Machine-learning estimates, not calculations

Compound; Method; Remark; Work of separation [J/m2]
HfH2(112)/YOF(0001) interface; estimated r2SCAN+rVV10; this method failed a lab check: work of separation; 1.2
ThTe(110)/Ti6Ge5(010) interface; estimated r2SCAN+rVV10; -; 2.17
Pmn21 Ag3AsS4(110) on Pmn21 Cu2HgSiSe4(110); estimated r2SCAN+rVV10; -; 0.55
R-3m LiPb(10-11) on Pm-3m Ba3SnO(110); estimated r2SCAN+rVV10; -; 0.89
Pm-3m LaMg(100) on F-43m GaSb(100); estimated r2SCAN+rVV10; this method failed a lab check: work of separation; 2.51
Fd-3m LiZn(110) on P42/mnm GeO2(110); estimated r2SCAN+rVV10; this method failed a lab check: work of separation; 1.96
MoP(0001)/In(101) interface; estimated r2SCAN+rVV10; -; 3.72
CsAu(110)/trigonal La2O3(0001) interface; estimated r2SCAN+rVV10; -; 0.46
TiN(001) in contact with C-terminated Ti3AlC(111) (antiperovskite structure); estimated r2SCAN+rVV10; this method has passed no lab check, and failed one on pairs that react; 2.4
TiIr3(110)/CoSi2(111) interface; estimated r2SCAN+rVV10; -; 4.5
Pmmn RuB2(100) on R-3m RbTmO2(10-14); estimated r2SCAN+rVV10; this method failed a lab check: work of separation; 1.13
KTaO3(110)/WS2(0001) interface; estimated r2SCAN+rVV10; -; 0.3
Pm-3m SmRh(110) on Pm-3m TiRe(111); estimated r2SCAN+rVV10; -; 3.71
Pd4S(100)/V3Ge(111) interface; estimated r2SCAN+rVV10; -; 4.52
Pd4S(001)/Ni2B(110) interface; estimated r2SCAN+rVV10; -; 4.27
Sn(100)/TiSi(110) interface; estimated r2SCAN+rVV10; -; 1.71
PdAs2(111)/Ca2PI(0001) interface; estimated r2SCAN+rVV10; this method failed a lab check: work of separation; 0.57
I4/mmm SrGa4(103) on Pnma IrSi(011); estimated r2SCAN+rVV10; -; 2.26
I4/mmm ZrAl3(001) on P4/mmm FePt(100); estimated r2SCAN+rVV10; -; 4.32
SbI3(10-11)/Ca2Si(001) interface; estimated r2SCAN+rVV10; -; 1.36
RuAl(110) on Mo-ended SrMoO3(001) (cubic perovskite structure); estimated r2SCAN+rVV10; this method has passed no lab check, and failed one on pairs that react; 2.57
K(110)/Pd2B(101) interface; estimated r2SCAN+rVV10; -; 1.42
Nb(110) in contact with Si-terminated Ti3SiC2(0001) (312 MAX structure); estimated r2SCAN+rVV10; this method has passed no lab check, and failed one on pairs that react; 4.74
La(001) in contact with YSi(010) (CrB structure); estimated r2SCAN+rVV10; this method has passed no lab check, and failed one on pairs that react; 1.71